Machine-learning estimates, not calculations

The silicon–bromine complex (Si_{i}–Br_{N}) in β-Si3N4 was studied in ML-HSE06, where its binding energy (positive if they attract) (Br_N(+2) + Si_i(+2) → Br_N–Si_i(+4)) equals -2.48 eV.
W on Y's site next to interstitial N in cubic Y2O3 (Ia-3) was studied in ML-estimated HSE06, where its binding energy (positive if they attract) (W_Y(0) + N_i(-3) → W_Y–N_i(-3)) equals 1.27 eV.
The tellurium–aluminum complex (Te_{O}–Al_{Hf}) in polar orthorhombic HfO2 (Pca2_1) was studied in ML-estimated HSE06, where its binding energy (positive if they attract) (Al_Hf(-1) + Te_O(0) → Al_Hf–Te_O(-1)) equals 1.33 eV.
C on Zr's site next to Ti on Hf's site in HfZrO4 (Pc) (an ordered alloy) was studied in ML-HSE06, where its binding energy (positive if they attract) (C_Zr(0) + Ti_Hf(0) → C_Zr–Ti_Hf(0)) equals 0.57 eV.